# Predictions of a model fitted to DFT (not simulated directly)

KCoIrSe3 (potassium cobalt iridium selenide) [P2_1/m] by ML-HSE06 hybrid DFT -> estimated bandgap 1.65 eV
Ge2 O3 [Fm-3m] by ML-HSE06 hybrid DFT -> estimated bandgap 4.11 eV
SrCaSn2O6 (strontium calcium tin oxide) [R3] by ML-HSE06 hybrid DFT -> estimated bandgap 4.14 eV
Ba2CrZn2As2O2 [P4/mmm] by ML-HSE06 hybrid DFT -> estimated bandgap 0.00 eV
H4 Na2 O7 Zr2 [P-1] by ML-HSE06 hybrid DFT -> estimated bandgap 5.96 eV
NaLiCu4Ag4F14 [P-1] by ML-HSE06 hybrid DFT -> estimated bandgap 3.57 eV
Ti3Se3N [Cmcm] by ML-HSE06 hybrid DFT -> estimated bandgap 0.00 eV
Li3LaN2 (lithium lanthanum nitride) [P-3m1] by ML-G0W0 with spin-orbit coupling -> estimated bandgap 2.27 eV